Crystal  Functional  Remark  Static relative permittivity
hafnium aluminum tantalum oxide glass (Hf0.61Al0.22Ta0.17O1.975)  ML-r²SCAN  a learned potential made the glass  17
Hf-doped TiO2 glass (10 cation % Hf)  ML-r²SCAN  a learned potential made the glass  31
gallium indium niobium oxide glass (Ga0.53In0.26Nb0.21O1.71)  ML-r²SCAN  a learned potential made the glass  15
amorphous Sb33Ge27Se40  ML-r²SCAN  a learned potential made the glass  27